Every entry in this file is a machine-learned estimate of what the listed functional would return, not a calculated or measured result. Some random noise has been added.

The interfacial work of separation for the interface between CuPd(110) and La2SiO5(-101) (X1 oxyorthosilicate structure) containing Si at 3/4 monolayer coverage (remark: not checked against measurements), according to ML-predicted r2SCAN, is about 0.4 J/m2.
With the ML-predicted r2SCAN+rVV10 functional, the relaxed separation work for Mo(110) bonded to V-ended V3Si(001) (A15 structure) with an amount of B equivalent to 0.25 ML in between (remark: this method has passed no lab check, and failed one on pairs that react) works out to 4.8 J/m².
In the ML-predicted r2SCAN description of an interface holding H at a dose of 4.6e14 cm^-2 between RuAl(110) and YF3(001) (β-YF3 structure) (remark: not checked against measurements), the relaxed work of separation is 0.9 J/m2.
Applied to Bi(0001) on fluorite-type CoSi2(110) with 9.2 atoms/nm² of Cl between them (remark: this method has passed no lab check, and failed one on pairs that react), ML-predicted r2SCAN+rVV10 gives the relaxed work of separation (cost per unit area of detaching the film, with the impurity on the more favourable face) as 0.6 J/m2.
As for Re(0001) bonded to WO3(010) (monoclinic tungsten trioxide structure) with 9.0e14 atoms/cm² of Si in between (remark: not checked against measurements), the relaxed work of separation (impurity left on the energetically preferred surface) with ML-predicted r2SCAN comes out at 0.90 J/m2.
The ML-predicted r2SCAN+rVV10 value of the relaxed work of separation (cost per unit area of detaching the film, with the impurity on the more favourable face) for the Ga(010)-on-CaTiO3(001) (orthorhombic perovskite structure) interface carrying Mn at 6.4 atoms per nm² (remark: this method failed a lab check: a work of adhesion's change between two substrates) is 1.0 J/m².
If ML-predicted r2SCAN is used for Zr-ended orthorhombic perovskite-type SrZrO3(101) covered first with B at an areal density of 3.0 nm^-2 and then with Cr(110) (remark: not checked against measurements), the resulting relaxed separation work (lower of the values for leaving the impurity on the film or on the substrate) is about 1.9 J/m².
The ML-predicted r2SCAN+rVV10 value of the work of separation (relaxed, with the impurity staying on whichever surface gives the lower energy) for rock salt-type TiN(001) coated with Fe(110), with Cl impurities at 5.6e14 cm⁻² at the boundary (remark: this method has passed no lab check, and failed one on pairs that react) is 0.8 J/m².
Entry for TiN(001) bonded to NbB(010) (CrB structure) with 7.2 O atoms per square nanometre in between (remark: this method has passed no lab check, and failed one on pairs that react): ML-predicted r2SCAN+rVV10 relaxed work of separation (impurity left on the energetically preferred surface) = 1.94 J/m².
ML-predicted r2SCAN | an interface holding 4.2 atoms/nm² of O between Ru(0001) and Pd-ended PdCoO2(0001) (delafossite structure) (remark: not checked against measurements) | relaxed work of adhesion | about 3.0 J/m²
The entry for rock salt-type ZrN(001) coated with Ag(111), with an amount of C equivalent to 1/2 ML at the boundary (remark: this method has passed no lab check, and failed one on pairs that react) records the ML-predicted r2SCAN+rVV10 relaxed work of adhesion as 1.48 J/m².
